Surrogate-model predictions

Crystal; Symmetry; System; Functional; Remark; Result
polar orthorhombic HfO2; -; Mg at a site normally held by Hf with the I_O substitutional defect as its nearest neighbour; ML-HSE06; -; defect-pair binding energy for I_O(+1) + Mg_Hf(-2) → I_O–Mg_Hf(-1) 1.46 eV
monoclinic ZrO2; -; F at an interstitial site directly beside a single Li atom replacing Zr; estimated HSE06; -; binding energy (positive if they attract) (Li_Zr(-3) + F_i(-1) → Li_Zr–F_i(-4)) -0.05 eV
hexagonal La2O3; -; Te at an O site next to an extra, interstitial F atom; ML-HSE06; -; binding energy (positive if they attract) (Fermi level at the conduction band's bottom) 0.53 eV
rutile SnO2; -; La replacing a Sn atom paired with an O vacancy; estimated HSE06; shallow levels aren't counted; CBM-referenced depth of ε(+2/+1) 2.67 eV
HfZrO4; Pc; single Ca atom replacing Hf and interstitial Mn side by side, an ordered alloy; ML-estimated HSE06; shallow levels aren't counted; -2/-3 charge-state transition energy above the VBM 4.86 eV
bulk hexagonal BN; -; B on the N site paired with P in place of one N atom; ML-estimated HSE06; -; fixed-charge binding energy for B_N(-2) + P_N(0) → B_N–P_N(-2) 0.69 eV
zinc-blende GaAs; -; nearest-neighbor pair of substitutional Sn on the Ga sublattice and Hf on the Ga site; estimated HSE06; -; binding energy of the neutral pair -0.26 eV
BAs; -; Zr interstitial in the 0 charge state, zinc-blende; surrogate r2SCAN; -; migration barrier 1.99 eV
2H-WSe2; -; O on Se's site next to interstitial Cu; ML-estimated HSE06; -; binding energy (Fermi level at mid-gap) 0.06 eV
wurtzite AlN; -; Fe_Al-Mn_Al complex; ML-estimated HSE06; shallow levels aren't counted; energy of the -1/-2 transition above the valence band top 4.06 eV
4H-SiC; -; Ag_C-Ca_C complex; estimated HSE06; -; binding energy of the 0 complex 2.22 eV
alpha-Al2O3; R-3c; Mn_Al substitutional defect paired with W on the Al sublattice at nearest-neighbour distance; ML-estimated HSE06; shallow levels aren't counted; +2/+1 level relative to the VBM 3.06 eV
Si; Fd-3m; nitrogen migration by the interstitial mechanism, diamond-cubic, charge 0; surrogate r2SCAN; -; kinetic barrier to long-range diffusion 0.99 eV
β-Ga2O3; -; manganese interstitial beside substitutional aluminum on the gallium sublattice; ML-predicted HSE06; -; binding energy (positive if they attract) (Al_Ga(0) + Mn_i(+3) → Al_Ga–Mn_i(+3)) 0.03 eV
zinc-blende Si0.5Ge0.5; -; defect pair of As on the Si site and vanadium in an interstitial position, ordered alloy structure; ML-estimated HSE06; shallow levels aren't counted; (+1/+2) level relative to the valence band maximum 0.51 eV
InGaZnO4; P2/m; interstitial Lu atom, q = +3, ordered crystalline; ML-r2SCAN; -; migration enthalpy 1.54 eV